Estimates for ideal, clean interfaces

compound & method & remark & work of separation [J/m²] \\
\hline
Pbam Y$_4$C$_5$(010)/P6$_3$/mmc WS$_2$(0001) & ML-predicted r2SCAN+rVV10 & this method failed a lab check: work of separation & 1.03 \\
Fm-3m Ag(110) on P4/nmm LaOF(101) & ML-predicted r2SCAN+rVV10 & this method failed a lab check: work of separation & 0.71 \\
Pm-3m CoGa(110) on P63/mmc Hf(0001) & ML-predicted r2SCAN+rVV10 & - & 4.15 \\
Pm-3m YZn(100)/P6$_3$/mmc MnAs(10-10) & ML-predicted r2SCAN+rVV10 & - & 2.53 \\
Pm-3m CoAl(100)/C2/m Pt$_3$Si(110) & ML-predicted r2SCAN+rVV10 & - & 4.56 \\
Pm-3m Ca3BiN(110) on Pnma Ca3AsN(100) & ML-predicted r2SCAN+rVV10 & - & 2.13 \\
P63/mmc Re(10-10) on Fm-3m Rh2P(100) & ML-predicted r2SCAN+rVV10 & - & 5.51 \\
I4/m Ti$_5$Se$_4$(110)/Pm-3m TbMg(100) & ML-predicted r2SCAN+rVV10 & - & 2 \\
C2/m TaTe$_2$(20-1)/P-3m1 Tm$_2$O$_2$S(0001) & ML-predicted r2SCAN+rVV10 & this method failed a lab check: work of separation & 0.45 \\
Pm-3n Mo$_3$Ge(111)/P-3m1 TiSe$_2$(0001) & ML-predicted r2SCAN+rVV10 & - & 2.1 \\
Pm-3m AuZn(100)/Fd-3m PrPt$_2$(110) & ML-predicted r2SCAN+rVV10 & - & 2.88 \\
Pm-3m RuAl(100)/Im-3m Fe(110) & ML-predicted r2SCAN+rVV10 & - & 4.87 \\
Fd-3m LiGa(111) on P63/mcm Y5Ge3(0001) & ML-predicted r2SCAN+rVV10 & - & 1.5 \\
P63/mmc Ti3Al(0001) on P6/mmm YCu5(0001) & ML-predicted r2SCAN+rVV10 & - & 4.02 \\
P6$_3$/mmc Cd(0001)/P2/c ScNbO$_4$(110) & ML-predicted r2SCAN+rVV10 & this method failed a lab check: work of separation & 0.42 \\
Ga$_2$O$_3$(11−20) (corundum structure)/CuAu(101) interface & ML-predicted r2SCAN+rVV10 & this method failed a lab check: a work of adhesion's change between two substrates & 1.34 \\
Pnma Pt$_3$Ge$_2$(100)/P3$_2$21 SiO$_2$(10-11) & ML-predicted r2SCAN+rVV10 & this method failed a lab check: work of separation & 1.73 \\
Fm-3m NdS(100) on Pnma ZrGe(001) & ML-predicted r2SCAN+rVV10 & - & 1.36 \\
SrO(110) (rock salt type)/Os(0001) interface & ML-predicted r2SCAN+rVV10 & this method failed a lab check: a work of adhesion's change between two substrates & 1.28 \\
Pm-3m RuAl(110)/Pm-3m HoTl(100) & ML-predicted r2SCAN+rVV10 & - & 3.34 \\
Im-3m Cr(110)/R-3m Sb$_2$Te$_2$Se(0001) & ML-predicted r2SCAN+rVV10 & this method failed a lab check: work of separation & 1.51 \\
Pm-3m LuPd(100)/R-3c Al$_2$O$_3$(0001) & ML-predicted r2SCAN+rVV10 & this method failed a lab check: work of separation & 2.42 \\
R-3m Bi$_2$Se$_3$(0001)/Fm-3m ZrO$_2$(110) & ML-predicted r2SCAN+rVV10 & - & 0.52 \\
TaN(10−10) (tungsten carbide structure)/Sr(111) interface & ML-predicted r2SCAN+rVV10 & this method has passed no lab check, and failed one on pairs that react & 2.02 \\